1. junction between InxAl1−xP (x = 0.25) and AlP1−xSbx (x = 0.25), pseudomorphic on GaAs0.6875P0.3125(001): ML-HSE06 + spin-orbit coupling (remark: this method failed a lab check) barrier height for holes going from In0.25Al0.75P to AlP0.75Sb0.25 -0.67 eV